Machine-learning estimates, not calculations

P63/mmc Dy(0001) on I4/mmm TiGa3(112) by estimated r2SCAN+rVV10 => W_sep 2.74 J/m^2
MoO2(001) [P42/mnm] with a Pd2Ge(10-10) [P-62m] overlayer by estimated r2SCAN+rVV10 => W_sep 1.8 J/m^2
LuMg(100) [Pm-3m] with a Fe3Al2Si4(021) [Cmcm] overlayer by estimated r2SCAN+rVV10 => W_sep 3.48 J/m^2
Mg(0001) on Ga2O3(100) (β-gallia structure) by estimated r2SCAN+rVV10 (remark: this method failed a lab check: a work of adhesion's change between two substrates) => W_sep 0.72 J/m^2